ML estimates for materials that may not exist (not simulated directly):

ML-RPBE predicts that the LiSc₃V₂N₄ (150) surface (space group Cmcm) has an adsorption energy of N by RPBE of -1.92 eV.